The following values are all machine-learning estimates of the named functional's results, rather than calculations or measurements. Some random noise has been added.

Within estimated HSE06, the trapping energy (energy released when the neutral cluster binds one more neutral interstitial) for one Au atom in an interstitial position added to the Zn3V cluster in germanium comes to 4.0 eV.
The value we adopt for the estimated HSE06 pair stabilization energy (energy saved by combining two neutral defects into a neutral complex) of a defect pair in fluorite CaF2 with Ti occupying one Ca site next to the V_Ca defect is 7.1 eV.
When a single vanadium interstitial and B occupying one Sr site on neighbouring sites in SrTiO3 (I4/mcm) is treated with estimated HSE06, the neutral-pair binding energy (positive when the pair is more stable than its separate neutral parts) is 2.49 eV.
Entry for zinc-blende InP with substitutional Cl on the P site sitting right next to Sb substituting for P: estimated HSE06 neutral-state binding energy = 0.36 eV.
System: Zn on a host lattice site sitting between the Pt2Ge film and the Si(001) surface (remark: an idealized interface); functional: estimated r2SCAN; segregation energy (energy change on moving the dopant from inside the semiconductor to its most stable interface site): -1.9 eV.
Entry for an interstitial Cu atom held at a vacancy with two In on neighbouring lattice sites in Ge (Fd-3m) (remark: all defects neutral): estimated HSE06 interstitial trapping energy = 2.44 eV.
Applied to a single Mo interstitial placed at the Ti3Ir (relaxed from COD 1537950)-on-Si(110) interface (remark: an idealized interface), estimated r2SCAN gives the segregation energy per atom (most stable interface position minus a position inside the semiconductor) as -2.3 eV.
The estimated r2SCAN prediction for the segregation energy (minimum dopant energy over interface sites minus its energy within the semiconductor) of an interface between Ag3Sb and Si(111) containing Se on a host lattice site (remark: an idealized interface) is -1.82 eV.
Checked the estimated r2SCAN+rVV10 film-substrate work of separation (including relaxation, with the impurity remaining on the surface where it is more stable) for the interface between Pt(111) and MgAl2O4(001) (spinel structure) containing B at 1.50 monolayer coverage (remark: this method failed a lab check: a work of adhesion's change between two substrates) and got 0.8 J/m2.
[estimated r2SCAN] The interfacial segregation energy for the Mn_i defect at an interface site in the PdGe (MnP type)/Si(111) stack (remark: an idealized interface) is -2.1 eV.
For YGa2 on Si(001) with B at an interstitial site at the interface (remark: an idealized interface), we find the estimated r2SCAN segregation energy per atom (most stable interface position minus a position inside the semiconductor) to be about -3.4 eV.
Modelling the Ti_i defect at the interface that Si(110) forms with Nb (remark: an idealized interface) with estimated r2SCAN, one finds that the segregation energy (final minus initial energy as the dopant leaves the semiconductor interior for the best interface site) is -2.1 eV.
Modelling a cluster of one Sb and two Mg substituted next to a vacancy in germanium with estimated HSE06, one finds that the full dissociation energy (cost of separating the cluster into a vacancy and individual dopants, all neutral) is 4.4 eV.
With the estimated HSE06 functional, the interstitial trapping energy for a single Ga2V defect in Si (Fd-3m) with one S atom in an interstitial position attached (remark: all defects neutral) works out to 5.5 eV.
